Crystal	Space group	Case	Theory	Remark	Ionization energy [eV]
BaSnGe3O9	P-6c2	(10-12) surface	ML-r2SCAN	-	6.25
(110) ZrGeTe₄ surface	Cmc2₁, #36	-	ML-r2SCAN+D4	-	4.83
(100) TiRb₂Te₃ surface	P2₁/c, #14	-	ML-r2SCAN+rVV10	-	3.24
(001) PtSeI₂ surface	P1̄, #2	-	ML-r2SCAN+rVV10	-	5.72
NaCa2YTe4	P2/m	(111) surface	ML-r2SCAN+rVV10	-	4.97
(012) BiRbSe₂ surface	I222, #23	-	ML-r2SCAN	-	4.70
(001) CdRb₂GeTe₄ surface	Fddd, #70	-	ML-r2SCAN+rVV10	-	4.66
(011̄) V₂Ca₂O₇ surface	P1̄, #2	-	ML-r2SCAN	-	7.15
(010) PbSr₃O₄ surface	Pmn2₁, #31	-	ML-r2SCAN	-	3.85
SrNd2Ir2H12Te	P21/m	(001) surface	ML-r2SCAN	4f levels left out	4.60
(101) Sn₂Ca₂Sb₃P surface	C2, #5	-	ML-r2SCAN	-	4.56
Mg(N3)2	Fddd	(010) surface	ML-r2SCAN	-	6.60
(010) Sc₄Se₃TeCl₄ surface	P2/c, #13	-	ML-r2SCAN+D4	-	6.04
(101̄) FeAl₂P₃O₁₂ surface	C2, #5	-	ML-r2SCAN+U	-	7.80
(101̄2) CaKAs surface	P3̄m1, #164	-	ML-r2SCAN	-	2.90
(001) Cu₂BiSbS₄ surface	P2₁/m, #11	-	ML-r2SCAN	-	4.79
LiAlH4	Pbcn	(001) surface	ML-r2SCAN	-	6.37
(110) FeCuGe₂N₄ surface	Pc, #7	-	ML-r2SCAN+rVV10	-	4.98
(100) Cu₃Gd₄BaO₈ surface	P1̄, #2	-	ML-r2SCAN	-	3.35
(112̄3) Ti₇Ba₂O₁₆ surface	R3̄, #148	-	ML-r2SCAN	-	6.64
As2Te2O9	R-3c	(0001) surface	ML-r2SCAN	-	5.96
Mg5Te4Se	P3m1	(10-11) surface	ML-r2SCAN	-	5.87
KBTe2	R-3m	(10-14) surface	ML-r2SCAN+rVV10	-	4.68
(001) InZnKP₂ surface	P4₂/mmc, #131	-	ML-r2SCAN+rVV10	-	1.99
Ga2SiO5	C2/m	(10-1) surface	ML-r2SCAN	-	7.73
(101) Sn₂ZnBr₆ surface	Cm, #8	-	ML-r2SCAN	-	6.61
(100) Ag₂GeTe₂S surface	Cmc2₁, #36	-	ML-r2SCAN	-	5.14
Mg2TaN3	Cmcm	(021) surface	ML-r2SCAN	-	4.68
(010) InBiO₄ surface	Cmmm, #65	-	ML-r2SCAN	-	7.78
(101) CaSrSiGeO₆ surface	Fmm2, #42	-	ML-r2SCAN+rVV10	-	5.89
(011̄2) PtK₂F₆ surface	P3̄m1, #164	-	ML-r2SCAN+rVV10	-	7.50
RbSmMo2O8	Pbcn	(100) surface	ML-r2SCAN	4f levels left out	6.41